Estimates for ideal, clean interfaces

Formula, Method, Remark, Work of separation [J/m²]
I4/mmm Gd2BiO2(101) on P63/mmc PtSb(10-11), estimated r2SCAN+rVV10, -, 1.4
I4/mmm VNi3(001) on I-42m NiSi3P4(100), estimated r2SCAN+rVV10, this method failed a lab check: work of separation, 3.9
hexagonal NiSb(10-11)/oP10-CrB4(100) interface, estimated r2SCAN+rVV10, -, 3.9
tetragonal Nb3Si2(100)/rhombohedral Ba2NF(0001) interface, estimated r2SCAN+rVV10, this method failed a lab check: work of separation, 1.2
hexagonal PtSn(10-10)/TaN(10-10) [P-6m2] interface, estimated r2SCAN+rVV10, -, 1.1
P63/mmc PtSn(10-11) on I4/mmm MoSi2(101), estimated r2SCAN+rVV10, -, 2.7
orthorhombic Ag2SO4(001)/hexagonal Si3N4(10-10) interface, estimated r2SCAN+rVV10, -, 1.8
Pm-3m Ba3SnO(110) on P42/nmc HfO2(001), estimated r2SCAN+rVV10, this method failed a lab check: work of separation, 0.7
Pnma Cr3C2(001) on Fm-3m ScAs(100), estimated r2SCAN+rVV10, -, 2.9
cubic CuI(111)B/zinc-blende AlSb(111)B interface, estimated r2SCAN+rVV10, -, 0.5
hexagonal PtSb(10-11)/bcc Cs(110) interface, estimated r2SCAN+rVV10, -, 1.1
hexagonal WC(11-20)/rhombohedral BaTiO3(11-20) interface, estimated r2SCAN+rVV10, this method failed a lab check: work of separation, 1.6